## Pd(001) on Zr-ended CaZrO3(010) (orthorhombic perovskite structure)
ML-r²SCAN+rVV10 with HSE06 band edges results
electron barrier: 2.92 eV

## Ca(111) on Al2O3(100) (β-gallia structure)
ML-r²SCAN+rVV10 with HSE06 band edges results
electron barrier: 1.23 eV

## Rh (111) bonded to Ti-terminated CaTiO₃ (010) (orthorhombic perovskite structure)
ML-r²SCAN+rVV10 with HSE06 band edges results
electron barrier: 0.82 eV

## Mo (110) bonded to ZrO₂ (101) (tetragonal zirconia structure)
ML-r²SCAN+rVV10 with HSE06 band edges results
electron barrier: 1.53 eV